CuTiP2O8 (space group Pm-3m)
functional: ML-DFT (r2SCAN)
bulk elastic modulus: 157 GPa

monoclinic Pt5Se4 (001) grown on cubic HfN (100)
functional: ML-r²SCAN+rVV10
remark: this method failed a lab check
W_sep: 2.1 J m⁻²